Q: What does ML-r2SCAN give for AgMgF<sub>4</sub> in P2<sub>1</sub>/c, no. 14?
A: The cohesive energy per atom is 3.93 eV per atom.

Q: What does ML-r2SCAN+rVV10 give for Rb<sub>2</sub>HgAlBr<sub>6</sub> in Fm-3m, no. 225?
A: The cohesive energy per atom is 2.78 eV per atom.

Task: estimate the ML-r2SCAN result for MgNi<sub>3</sub>Cu<sub>2</sub> in P-3m1, no. 164.
Answer: cohesive energy per atom 3.94 eV per atom

Task: estimate the ML-r2SCAN result for Ni2Sn in Cmcm.
Answer: cohesive energy per atom 4.31 eV per atom

Q: What does ML-r2SCAN+rVV10 give for Cu3SbS3 in P212121?
A: The cohesive energy per atom is 3.75 eV per atom.

Q: What does ML-r2SCAN+rVV10 give for Nb<sub>3</sub>CoB<sub>3</sub>Ru<sub>2</sub> in P-1, no. 2?
A: The cohesive energy per atom is 7.00 eV per atom.

Task: estimate the ML-r2SCAN result for Ti<sub>3</sub>Mn<sub>2</sub>Pd in Fmmm, no. 69.
Answer: cohesive energy per atom 4.31 eV per atom

Task: estimate the ML-r2SCAN result for Sr<sub>16</sub>GdAg<sub>8</sub>Sc<sub>7</sub>O<sub>32</sub> in I4/mmm, no. 139.
Answer: cohesive energy per atom 5.45 eV per atom

Task: estimate the ML-r2SCAN+rVV10 result for BaScSe<sub>3</sub> in C2/m, no. 12.
Answer: cohesive energy per atom 4.78 eV per atom

Task: estimate the ML-r2SCAN result for ScMgPt<sub>2</sub>P<sub>2</sub> in Pmc2<sub>1</sub>, no. 26.
Answer: cohesive energy per atom 5.00 eV per atom

Task: estimate the ML-r2SCAN result for LuTiN<sub>2</sub> in R-3m, no. 166.
Answer: cohesive energy per atom 6.58 eV per atom

Q: What does ML-r2SCAN give for Ni<sub>2</sub>RhCuN in P4/mmm, no. 123?
A: The cohesive energy per atom is 4.63 eV per atom.